Surrogate-model predictions

With ML-estimated HSE06, we obtain for B at a Si site next to Sc on the Ge site in SiGe, ordered as zinc blende (the real alloy is random) a complex binding energy, B_Si(-1) + Sc_Ge(-1) → B_Si–Sc_Ge(-2) of -0.2 eV. With surrogate HSE06, we obtain for a germanium atom occupying an aluminum site next to a Mn_Al substitution in wurtzite AlN (remark: shallow levels aren't counted) a ε(+3/+2) above the valence band maximum of 0.08 eV. With ML-estimated HSE06, we obtain for Zn substituting for Ga immediately neighbouring Ag on the Ga sublattice in wurtzite GaN (P63mc) (remark: shallow levels aren't counted) a transition level above valence band (-1/-2) of 1.35 eV. Calculations on the V_N-Ni_i pair in cubic BN with surrogate HSE06 (remark: shallow levels aren't counted) yield a charge transition level (+2/+1) below the conduction band minimum of 4.16 eV. Calculations on iodine replacing an oxygen atom beside boron in place of one silicon atom in sinoite (Si2N2O) with ML-estimated HSE06 yield a binding energy (positive if they attract) (Fermi level at the conduction band's bottom) of 0.13 eV. Calculations on the Cu_i defect and Cu on the Hf sublattice side by side in monoclinic HfO2 with ML-estimated HSE06 yield a binding energy (attraction positive) for Cu_Hf(-2) + Cu_i(+1) → Cu_Hf–Cu_i(-1) of 2.02 eV. With surrogate HSE06, we obtain for Li at an interstitial site directly beside F at a site normally held by O in rutile GeO2 (P42/mnm) an energy released by the reaction F_O(+1) + Li_i(+1) + 2 e⁻ → F_O–Li_i(0) of -0.14 eV. Calculations on Se on O's site next to interstitial vanadium (V, which isn't a vacancy) in bixbyite In2O3 (Ia-3) with surrogate hybrid DFT (HSE06) yield an Eb for Se_O^{0} + vanadium_i^{+2} → (Se_O-vanadium_i)^{+2} (isolated defects minus complex) of 0.12 eV.